Rough figures, taken from calculations and perturbed at random.

For the metastable (+/0) thermodynamic transition level above the valence band edge of Br on Te's site next to a vacancy of Cd in zinc-blende CdTe (F-43m), approximate HSE06 yields 0.62 eV.
We report the approximate HSE06 metastable (0/−) thermodynamic transition level above the valence band edge for the complex formed by hafnium-site titanium and oxygen-site carbon in ferroelectric orthorhombic HfO₂ as 3.14 eV.
With approximate HSE06, the metastable (2−/3−) thermodynamic transition level above the valence band edge for a vacancy of Ge next to interstitial H in alpha-quartz GeO2 (P3121) (remark: v_Ge–H_i(-3) may not be converged; v_Ge–H_i can rearrange into a lower defect) is 3.48 eV.
The short answer is that the approximate HSE06 metastable (2−/3−) thermodynamic transition level above the valence band edge for N on O's site next to a vacancy of Sc in cubic Sc2O3 (Ia-3) is 2.99 eV.
Approximate HSE06 metastable (4+/3+) thermodynamic transition level above the valence band edge for oxygen-site nitrogen in rutile GeO₂ (remark: the host may rearrange around N_O(+4)): 0.89 eV.
Q: What is the approximate HSE06 metastable (6+/5+) thermodynamic transition level above the valence band edge for the complex formed by the nitrogen interstitial and the nitrogen interstitial in m-HfO₂ (remark: N_i–N_i(+6) may not be converged)? A: 0.05 eV.
In the approximate r²SCAN description of C on O's site next to Si on Hf's site in HfO2 (Pca21) (remark: the host may rearrange around C_O–Si_Hf(+6); C_O–Si_Hf(+6) may not be converged), the metastable (6+/5+) thermodynamic transition level above the valence band edge is about 2.0 eV.
For the metastable (+/0) thermodynamic transition level above the valence band edge for Si on Y's site next to a vacancy of Y in cubic Y2O3 (Ia-3) (remark: the host may rearrange around Si_Y–v_Y(+1); the host may rearrange around Si_Y–v_Y(0)), the approximate r²SCAN value is about 0.9 eV.
Approximate r²SCAN predicts the metastable (6−/7−) thermodynamic transition level above the valence band edge for the complex formed by a missing hafnium atom and hafnium-site tungsten in ordered Hf₀.₅Zr₀.₅O₂ (Pc, ordered arrangement of the alloy atoms) (remark: some electrons of W_Hf–v_Hf(-7) may be the host's own; W_Hf–v_Hf(-7) may not be converged; W_Hf–v_Hf can rearrange into a lower defect; a level of W_Hf–v_Hf may be missing) to be about 4.54 eV.
